Surrogate-model predictions

At the estimated r2SCAN+rVV10 level, tetragonal AgYTe2(001)/MoSi2-type OsAl2(001) shows a work of separation (WoS) of 0.9 J/m2.